## As3Rh4Se5 (10-11) surface (space group P3m1, No. 156)
ML-DFT-r2SCAN results
surface energy: 0.8 J/m^2

## HfMgO11Sc2Ta2 (space group C2/c, No. 15)
ML-DFT-r2SCAN results
electronic contribution to the dielectric constant from r2SCAN: 4.4

## face-centered cubic palladium, dilute La solute
ML-DFT-r2SCAN results
impurity solution energy relative to its pure element: -2.6 eV

## ordered Ba0.2Sr0.8O (space group I4/m, No. 87)
ML-r2SCAN+rVV10 results
E_f: -3.0 eV atom⁻¹

## amorphous Na2O-SiO2-TiO2 (molar ratio 51.5:34.8:13.6)
ML-DFT-r2SCAN results
remark: a learned potential made the glass
dielectric constant κ (static): 8

## amorphous Sb13As11Te76
ML-r2SCAN+D3 results
remark: a learned potential made the glass
form. energy: 0.1 eV atom⁻¹

## bcc V(110) on a rhombohedral B6P(10-11) substrate
ML-r2SCAN+rVV10 results
remark: this method failed a lab check
work of separation: 5.1 J/m^2

## amorphous Si57K33Sb10 oxide
ML-r2SCAN+rVV10 results
remark: a learned potential made the glass
Young's modulus: 40 GPa

## largely disordered Ni3Zr on top of HfSiO4
ML-DFT-r2SCAN results
remark: a learned potential made the glass
rigid work of separation: 2.5 J/m^2

## amorphous Nb2Ti2O9 on GaN
ML-r2SCAN with hybrid band edges results
remark: a learned potential made the glass; this method failed a lab check
conduction band offset (CBO, Nb2Ti2O9 relative to GaN): 0.7 eV

## Y14InHg4Te9 (space group Imm2)
ML-r2SCAN+rVV10 results
E_f: -1.2 eV atom⁻¹

## Ni3O5Ti (10-1) surface (space group P1, No. 1)
ML-r2SCAN+U results
surface energy: 1.2 J/m^2

## C29H32Si4O4 (space group I-4, No. 82)
ML-DFT-HSE06 results
estimated band-gap energy: 5.0 eV

## ZrSiSe contact to ML MoSe2
ML-r2SCAN+rVV10 with HSE06 band edges results
remark: this method failed a lab check
barrier height Φ_Bn: 1.2 eV

## Ca0.5Pb0.5Zr0.5Ge0.5O3/NaSbO3 on BaTiO3(001)
an ML model of a dielectric-dependent hybrid + spin-orbit coupling results
remark: this method failed a lab check
valence band offset of Ca0.5Pb0.5Zr0.5Ge0.5O3 with respect to NaSbO3: 1.6 eV

## GaLuO4Zn (11-2) surface (space group P21/m, No. 11), from the bulk band edges
ML-DFT-r2SCAN results
ionisation energy: 6.4 eV

## Au(100) contact to ML Bi2Te3
ML-r2SCAN+rVV10 results
unrelaxed W_sep: 0.9 J/m^2

## Pt(111) contact to ML GeS
ML-r2SCAN+rVV10 results
unrelaxed W_sep: 2.3 J/m^2

## cubic ZnGa2O4(111) on a hexagonal InGaO3(0001) substrate
ML-r2SCAN+rVV10 results
remark: this method failed a lab check
work of separation: 2.1 J/m^2

## C16H14O10 (space group P-1)
ML-r2SCAN+rVV10 results
effective mass of electrons: 5 mₑ

## ordered SrZr0.5Ti0.5O3 (space group Fm-3m, No. 225), Ti_Zr
ML-DFT-HSE06 results
remark: further charges may be stable
(0/1-) level relative to the valence band maximum: 3.8 eV

## Cu8O18Si3Sr5Zn3 (space group Cmc21, No. 36), Si and Zn on each other's sites, charge: 0
ML-DFT-r2SCAN results
antisite pair formation energy (nearby sites): 2.2 eV

## CuPd(110) on HfO2(111) (baddeleyite structure)
ML-r2SCAN+rVV10 with HSE06 band edges results
barrier height Φ_Bn: 2.2 eV

## Na8O6Sn (space group R-3, No. 148), V_O
ML-r2SCAN with HSE06 band edges results
remark: further charges may be stable
(1+/0) level relative to the valence band maximum: 2.7 eV

## Fr2Pd3S4 (space group Fmmm, No. 69)
ML-r2SCAN+rVV10 results
bulk modulus: 29 GPa

## Pt3Te4 on top of Si(111), with segregated La
ML-r2SCAN with HSE06 band edges results
remark: this method failed a lab check
barrier height Φ_Bn: 0.5 eV

## CuNdS2 (space group P21/c, No. 14), Mg_Nd, defect formation energy minimized over growth conditions
ML-r2SCAN with HSE06 band edges results
remark: further charges may be stable
formation energy (E_F = E_g/2): 0.7 eV

## Gd2AgTe (space group P21/m), (20-3) surface
ML-r2SCAN+rVV10 results
work function φ: 3.4 eV

## Yb2In8Sn3Ir15Pt2 (space group P31m)
ML-DFT-r2SCAN results
bulk modulus: 192 GPa

## MnPd2Cd (space group I4/mmm)
ML-DFT-r2SCAN results
elastic shear modulus: 53 GPa

## amorphous TiO2-doped SiO2 (13 mol% TiO2)
ML-DFT-HSE06 results
remark: a learned potential made the glass
estimated band gap E_g including band-tail states: 5.4 eV

## trigonal BeF2(10-11) on a cubic GaSb(100) substrate
ML-r2SCAN+rVV10 results
remark: this method failed a lab check
work of separation: 0.5 J/m^2